## film of half-Heusler TaRuSb(110) on monoclinic SrNb2O6(101)
ML-r²SCAN+rVV10 with HSE06 band edges results
valence offset (film less substrate): 3.72 eV

## film of monoclinic AlGa3N4(010) [wurtzite (11-20)] on orthorhombic Ag2SO4(011), coincidence cell 2
ML-r²SCAN+rVV10 with HSE06 band edges results
valence offset (film less substrate): 0.68 eV

## F-43m CdS(110) on P42/mnm CoF2(100)
ML-r²SCAN+rVV10 with HSE06 band edges results
valence offset (film less substrate): 0.78 eV

## film of cubic Ba2MgWO6(100) on hexagonal MoTe2(0001), coincidence cell 2
ML-r²SCAN+rVV10 with HSE06 band edges results
valence offset (film less substrate): -1.28 eV

## Pnma SnSe(100) on Fd-3m Si(110), fit 3
ML-r²SCAN+rVV10 with HSE06 band edges results
valence offset (film less substrate): -0.13 eV

## film of cubic MgAl2O4(110) on SnSe(010) [Cmcm]
ML-r²SCAN+rVV10 with HSE06 band edges results
valence offset (film less substrate): -3.86 eV

## F-43m ZnTe(110) on P-4m2 AlInP2(100) [zincblende (110)]
ML-r²SCAN+rVV10 with HSE06 band edges results
valence offset (film less substrate): 0.36 eV

## film of cubic CsCl(110) on zircon-type HfSiO4(100)
ML-r²SCAN+rVV10 with HSE06 band edges results
valence offset (film less substrate): 0.70 eV

## I41/amd HfSiO4(101) on P42/mnm MgF2(110)
ML-r²SCAN+rVV10 with HSE06 band edges results
valence offset (film less substrate): 2.95 eV

## film of cubic Cs2GeF6(110) on cubic Si(100), coincidence cell 4
ML-r²SCAN+rVV10 with HSE06 band edges results
valence offset (film less substrate): -6.31 eV

## film of monoclinic GeS2(001) on fluorite CaF2(111)
ML-r²SCAN+rVV10 with HSE06 band edges results
valence offset (film less substrate): 2.47 eV

## film of zinc-blende AlSb(110) on trigonal SrMg2As2(0001), coincidence cell 2
ML-r²SCAN+rVV10 with HSE06 band edges results
valence offset (film less substrate): 0.30 eV

## film of orthorhombic V2MoO8(010) on cubic Si(110)
ML-r²SCAN+rVV10 with HSE06 band edges results
valence offset (film less substrate): -1.27 eV

## film of perovskite GdGaO3(100) on orthorhombic Y3TaO7(100)
ML-r²SCAN+rVV10 with HSE06 band edges results
remark: 4f levels left out
valence offset (film less substrate): -1.13 eV

## P-3m1 MgCl2(0001) on P-3m1 SrMg2Sb2(10-11), fit 2
ML-r²SCAN+rVV10 with HSE06 band edges results
valence offset (film less substrate): -5.58 eV

## film of trigonal La2O3(01-11) on cubic SrSe(100), coincidence cell 2
ML-r²SCAN+rVV10 with HSE06 band edges results
valence offset (film less substrate): -1.54 eV